Q: What does ML-r²SCAN+rVV10 give for Li3(IrO3)(OH) (P2_1/m, No. 11) (remark: without LO-TO splitting)?
A: The highest zone-center phonon frequency is 3326 cm⁻¹.

Task: estimate the ML-r²SCAN+U result for Ba2AlMoO6 (I4/mmm, No. 139) (remark: without LO-TO splitting).
Answer: highest zone-center phonon frequency 780 cm⁻¹

Q: What does ML-r²SCANh give for Be2Si2SbP3 (C2, No. 5) (remark: without LO-TO splitting)?
A: The highest zone-center phonon frequency is 589 cm⁻¹.

Q: What does ML-r²SCAN+rVV10 give for LaPSe3S (P-1) (remark: without LO-TO splitting)?
A: The highest zone-center phonon frequency is 522 cm⁻¹.

Task: estimate the ML-r2SCAN result for Cr3PdRu3 (Pnma) (remark: without LO-TO splitting).
Answer: highest zone-center phonon frequency 271 cm⁻¹

Task: estimate the ML-r²SCAN+rVV10 result for Ra2AuAs (Fm-3m) (remark: without LO-TO splitting).
Answer: highest zone-center phonon frequency 105 cm⁻¹

Q: What does ML-r²SCAN+rVV10 give for TlCuMnS2 (I-4m2, No. 119) (remark: without LO-TO splitting)?
A: The highest zone-center phonon frequency is 312 cm⁻¹.

Q: What does ML-r2SCAN give for Co5RhPt6 (Immm) (remark: without LO-TO splitting)?
A: The highest zone-center phonon frequency is 242 cm⁻¹.